A fitted model's guesses (not calculations)

With ML-r2SCAN+rVV10, we obtain for Ca$_3$GeSe$_4$ (space group Pm, monoclinic) a mean electron effective mass of 0.31 electron masses.
With ML-r2SCAN with HSE06 band edges, we obtain for a substitutional Al impurity at the Zn site in ZnV$_2$O$_6$ (zinc metavanadate) (space group P4$_2$/mnm, tetragonal) (remark: further charges may be stable) a transition level above valence band (+1/0) of 1.87 eV.
Calculations on TaTiGaIr$_6$ (space group F$\bar{4}$3m, cubic) with ML-DFT-r2SCAN yield an estimated band gap of 0.00 eV.
Calculations on Sn$_2$Se$_3$ (tin sesquiselenide) (space group R$\bar{3}$m, rhombohedral) with ML-r2SCAN+rVV10 yield a shear modulus of 15.7 GPa.
With ML-r2SCAN with HSE06 band edges, we obtain for the GaN(000$\bar{1}$)–Cd interface (remark: this method failed a lab check) an electron barrier of 2.14 eV.
With ML-DFT-HSE06, we obtain for Al$_2$TeO$_6$ (space group P4$_2$/mnm, tetragonal) an estimated band gap of 4.36 eV.
Calculations on GaAs/AlAs0.1875P0.8125 on In0.0625Al0.9375P(001) with ML-HSE06 + SOC (remark: this method failed a lab check) yield an electron barrier from the first layer into the second of -0.48 eV.
Calculations on Ba$_2$GdBeRuCO$_9$ (space group C2/m, monoclinic) with ML-DFT-r2SCAN yield a hole mass of 7.8 m_e.